Output of a DFT surrogate for possibly hypothetical materials

When Se0.34Si0.3As0.18Ge0.18 glass is calculated with ML-r2SCAN+rVV10 (remark: a learned potential made the glass), the formation energy per atom (E_form) is -0.10 eV atom⁻¹.
When P0.5H0.19Te0.16N0.15 glass (density 2.327 g/cm³) is calculated with ML-r2SCAN+rVV10 (remark: a learned potential made the glass), the formation energy per atom (E_form) is -0.01 eV atom⁻¹.
We ran ML-r2SCAN on P0.56C0.44 glass (remark: a learned potential made the glass) and found that its formation energy per atom (E_form) is 0.11 eV atom⁻¹.
We ran ML-r2SCAN+rVV10 on Ge0.53Ti0.24In0.23O1.89 glass (remark: a learned potential made the glass) and found that its formation energy per atom (E_form) is -2.11 eV atom⁻¹.
When non-crystalline Nb0.41Ti0.37As0.22 is calculated with ML-r2SCAN+rVV10 (remark: a learned potential made the glass), the formation energy per atom (E_form) is -0.42 eV atom⁻¹.
We ran ML-r2SCAN+rVV10 on Ta0.67Hf0.24Si0.09O2.33 glass (remark: a learned potential made the glass) and found that its formation energy per atom (E_form) is -3.16 eV atom⁻¹.
We ran ML-r2SCAN+rVV10 on amorphous Al41Zr38Si21 oxynitride with 49% N (remark: a learned potential made the glass) and found that its formation energy per atom (E_form) is -2.34 eV atom⁻¹.
When amorphous Sn43Al29In28 oxide is calculated with ML-r2SCAN+rVV10 (remark: a learned potential made the glass), the formation energy per atom (E_form) is -2.15 eV atom⁻¹.
We ran ML-r2SCAN+rVV10 on Ge0.47Se0.33S0.14Si0.06 glass (remark: a learned potential made the glass) and found that its formation energy per atom (E_form) is -0.14 eV atom⁻¹.
When Se0.94Zn0.06 glass is calculated with ML-r2SCAN+rVV10 (remark: a learned potential made the glass), the formation energy per atom (E_form) is 0.02 eV atom⁻¹.
We ran ML-r2SCAN on Pb0.39B0.31P0.3 glass (remark: a learned potential made the glass) and found that its formation energy per atom (E_form) is -0.04 eV atom⁻¹.
We ran ML-r2SCAN+rVV10 on In0.44Sn0.29Te0.16W0.11O1.89 glass (remark: a learned potential made the glass) and found that its formation energy per atom (E_form) is -1.79 eV atom⁻¹.
When Hf0.84Y0.16Ox glass is calculated with ML-r2SCAN+rVV10 (remark: a learned potential made the glass), the formation energy per atom (E_form) is -3.76 eV atom⁻¹.
When non-crystalline Cu0.68W0.16B0.16 is calculated with ML-r2SCAN (remark: a learned potential made the glass), the formation energy per atom (E_form) is 0.19 eV atom⁻¹.
We ran ML-r2SCAN+rVV10 on amorphous Sb40As29Si15Se16 (remark: a learned potential made the glass) and found that its formation energy per atom (E_form) is 0.03 eV atom⁻¹.
We ran ML-r2SCAN+rVV10 on Ge0.41Pb0.4S0.19 glass (remark: a learned potential made the glass) and found that its formation energy per atom (E_form) is -0.09 eV atom⁻¹.
When amorphous Sb31Ge8S61 is calculated with ML-r2SCAN+rVV10 (remark: a learned potential made the glass), the formation energy per atom (E_form) is -0.21 eV atom⁻¹.
We ran ML-r2SCAN+rVV10 on Si0.62La0.23Zr0.15O1.89 glass (remark: a learned potential made the glass) and found that its formation energy per atom (E_form) is -3.27 eV atom⁻¹.
We ran ML-r2SCAN+rVV10 on amorphous Hf94Pd6 oxide (remark: a learned potential made the glass) and found that its formation energy per atom (E_form) is -3.60 eV atom⁻¹.
We ran ML-r2SCAN on non-crystalline Co0.77Mo0.19Lu0.04 (remark: a learned potential made the glass) and found that its formation energy per atom (E_form) is 0.17 eV atom⁻¹.
We ran ML-r2SCAN+rVV10 on amorphous Ni64As19Ta17 oxide (remark: a learned potential made the glass) and found that its formation energy per atom (E_form) is -1.98 eV atom⁻¹.
We ran ML-r2SCAN+rVV10 on zirconium aluminum oxynitride glass (Zr0.8Al0.2O0.76N0.76) (remark: a learned potential made the glass) and found that its formation energy per atom (E_form) is -2.54 eV atom⁻¹.
When amorphous Sn68Mg32 oxide is calculated with ML-r2SCAN+rVV10 (remark: a learned potential made the glass), the formation energy per atom (E_form) is -2.05 eV atom⁻¹.
When zirconium silicon oxynitride glass (Zr0.65Si0.35O1.556N0.296) is calculated with ML-r2SCAN+rVV10 (remark: a learned potential made the glass), the formation energy per atom (E_form) is -3.06 eV atom⁻¹.
When amorphous Mo62Ni38 is calculated with ML-r2SCAN (remark: a learned potential made the glass), the formation energy per atom (E_form) is 0.20 eV atom⁻¹.
When Zn0.48Sn0.29Si0.14W0.09O1.61 glass is calculated with ML-r2SCAN+rVV10 (remark: a learned potential made the glass), the formation energy per atom (E_form) is -1.94 eV atom⁻¹.
When Se0.8Te0.16Si0.04 glass is calculated with ML-r2SCAN+rVV10 (remark: a learned potential made the glass), the formation energy per atom (E_form) is 0.05 eV atom⁻¹.
We ran ML-r2SCAN on non-crystalline Co0.55Fe0.3K0.09Ti0.06 (remark: a learned potential made the glass) and found that its formation energy per atom (E_form) is 0.15 eV atom⁻¹.
We ran ML-r2SCAN+rVV10 on silicon bismuth oxynitride glass (Si0.92Bi0.08O0.621N0.893) (remark: a learned potential made the glass) and found that its formation energy per atom (E_form) is -1.68 eV atom⁻¹.
We ran ML-r2SCAN+rVV10 on amorphous Zr46Ni35Y19 oxide (remark: a learned potential made the glass) and found that its formation energy per atom (E_form) is -3.22 eV atom⁻¹.
When Zr0.55Nb0.35Sr0.1O2.08 glass is calculated with ML-r2SCAN+rVV10 (remark: a learned potential made the glass), the formation energy per atom (E_form) is -3.35 eV atom⁻¹.
We ran ML-r2SCAN+rVV10 on H0.63Si0.18Zr0.12N0.07 glass (density 1.831 g/cm³) (remark: a learned potential made the glass) and found that its formation energy per atom (E_form) is -0.25 eV atom⁻¹.